Machine-learning estimates, not calculations

When cubic Pb(100)/orthorhombic SrSn(001) is calculated with estimated r2SCAN+rVV10, the W_sep is 1.02 J m⁻².
We ran estimated r2SCAN+rVV10 on orthorhombic V₂B₃(010)/tetragonal ZnIn₂Te₄(100) (remark: this method failed a lab check: work of separation) and found that its W_sep is 1.74 J m⁻².
We ran estimated r2SCAN+rVV10 on cubic TbAs(100)/monoclinic Ag₂ZnSiS₄(010) (remark: this method failed a lab check: work of separation) and found that its W_sep is 0.6 J m⁻².
We ran estimated r2SCAN+rVV10 on TiSi₂(010) (Cmcm)/cubic HgF₂(111) (remark: this method failed a lab check: work of separation) and found that its W_sep is 3.21 J m⁻².
We ran estimated r2SCAN+rVV10 on cubic Sr₃BiN(110)/orthorhombic ZnAs(100) and found that its W_sep is 1 J m⁻².
We ran estimated r2SCAN+rVV10 on hexagonal Ta₂GaC(0001)/tetragonal YSi₂(001) and found that its W_sep is 4.27 J m⁻².
We ran estimated r2SCAN+rVV10 on La(001) on top of rutile-type GeO₂(110) (remark: this method failed a lab check: a work of adhesion's change between two substrates) and found that its W_sep is 2.62 J m⁻².
When Pnma MoGe2(101) on P21/m PbTi3O7(101) is calculated with estimated r2SCAN+rVV10 (remark: this method failed a lab check: work of separation), the W_sep is 0.97 J m⁻².
When cubic ZrN(100)/monoclinic Ga₂Se₃(010) is calculated with estimated r2SCAN+rVV10 (remark: this method failed a lab check: work of separation), the W_sep is 1.36 J m⁻².
When tetragonal Ba₃In₂O₆(001)/tetragonal AgIn₅Se₈(001) is calculated with estimated r2SCAN+rVV10, the W_sep is 0.46 J m⁻².
We ran estimated r2SCAN+rVV10 on Rh(001) on top of Mg-terminated MgB₂(0001) (remark: this method has passed no lab check, and failed one on pairs that react) and found that its W_sep is 4.33 J m⁻².
We ran estimated r2SCAN+rVV10 on cubic LaZn(110)/cubic Co(100) and found that its W_sep is 3.06 J m⁻².
We ran estimated r2SCAN+rVV10 on hexagonal ThNi₂(10-10)/cubic V(100) and found that its W_sep is 5.04 J m⁻².
We ran estimated r2SCAN+rVV10 on Fm-3m Yb(110) on I41md TaP(103) and found that its W_sep is 2.17 J m⁻².
We ran estimated r2SCAN+rVV10 on hexagonal Tl(0001)/cubic Li(100) and found that its W_sep is 1.14 J m⁻².
We ran estimated r2SCAN+rVV10 on tetragonal Sn(110)/hexagonal Ti₃Se₄(10-10) and found that its W_sep is 1.17 J m⁻².
When cubic LuPd(110)/hexagonal CrSb(0001) is calculated with estimated r2SCAN+rVV10, the W_sep is 2.09 J m⁻².
We ran estimated r2SCAN+rVV10 on hexagonal Re(10-11)/rhombohedral Sr₃V₂O₈(0001) (remark: this method failed a lab check: work of separation) and found that its W_sep is 1.35 J m⁻².
We ran estimated r2SCAN+rVV10 on cubic HoTl(111)/cubic LuS(100) and found that its W_sep is 1.35 J m⁻².
When hexagonal Ti₂GaC(10-10)/orthorhombic Co₂Si(101) is calculated with estimated r2SCAN+rVV10, the W_sep is 3.06 J m⁻².
We ran estimated r2SCAN+rVV10 on Fm-3m LiH(100) on F-43m InAs(100) and found that its W_sep is 0.45 J m⁻².
We ran estimated r2SCAN+rVV10 on Ccce AuSn4(010) on P63/mmc Ta2GaC(0001) and found that its W_sep is 3.25 J m⁻².
We ran estimated r2SCAN+rVV10 on I4/mmm MoSi2(001) on R-3m NaHF2(11-20) (remark: this method failed a lab check: work of separation) and found that its W_sep is 0.68 J m⁻².
We ran estimated r2SCAN+rVV10 on orthorhombic NbB(001)/tetragonal MgF₂(110) (remark: this method failed a lab check: work of separation) and found that its W_sep is 0.76 J m⁻².
We ran estimated r2SCAN+rVV10 on Pnma Pd3B(001) on Cmce CoGe2(201) and found that its W_sep is 2.81 J m⁻².
When cubic NiMnSb(111)/cubic NiAl(110) is calculated with estimated r2SCAN+rVV10, the W_sep is 2.89 J m⁻².
When Pbca PdSe2(001) on Fm-3m NaCl(110) is calculated with estimated r2SCAN+rVV10, the W_sep is 0.25 J m⁻².
We ran estimated r2SCAN+rVV10 on cubic CoSi(100)/hexagonal CrSb(0001) and found that its W_sep is 2.91 J m⁻².
We ran estimated r2SCAN+rVV10 on orthorhombic Pd₃Te₂(010)/cubic ZrW₂(111) and found that its W_sep is 3.71 J m⁻².
When orthorhombic ScGe(001)/trigonal ZrSe₂(0001) is calculated with estimated r2SCAN+rVV10 (remark: this method failed a lab check: work of separation), the W_sep is 0.79 J m⁻².
We ran estimated r2SCAN+rVV10 on Fd-3m ZnAl2O4(100) on P-4m2 AlInAs2(112) [zincblende (110)] and found that its W_sep is 2.05 J m⁻².
When Pm-3m Ni3Si(110) on F-43m GaP(110) is calculated with estimated r2SCAN+rVV10 (remark: this method failed a lab check: work of separation), the W_sep is 2.85 J m⁻².